Formula, Method, Remark, Work of separation [J/m²]
Ag (111)/Nb2O5 (100), ML-r2SCAN+rVV10, this method failed a lab check, 0.66
Sb (0001)/TiSi-terminated Ti5Si3 (10−11), ML-r2SCAN+rVV10, this method failed a lab check, 1.64
Sb (0001)/SrO (110), ML-r2SCAN+rVV10, this method failed a lab check, 0.80
Mo (110)/corundum-structured In2O3 (01−12), ML-r2SCAN+rVV10, this method failed a lab check, 2.88
Sn (100)/CaMoO4 (001), ML-r2SCAN+rVV10, this method failed a lab check, 0.33
AgMg (110)/Mg2SiO4 (100), ML-r2SCAN+rVV10, this method failed a lab check, 1.02
TiAl (101)/MgCO3 (10−14), ML-r2SCAN+rVV10, this method failed a lab check, 0.64
Mo (110)/NiSi2 (110), ML-r2SCAN+rVV10, this method failed a lab check, 4.24
Hf(0001) on Zr-ended CaZrO3(010) (orthorhombic perovskite structure), ML-r2SCAN+rVV10, this method failed a lab check, 2.22
Mo (110)/WO3 (001), ML-r2SCAN+rVV10, this method failed a lab check, 1.89
Ni (111)/WSi2 (001), ML-r2SCAN+rVV10, this method failed a lab check, 4.48
TiN (001)/PbWO4 (001), ML-r2SCAN+rVV10, this method failed a lab check, 0.89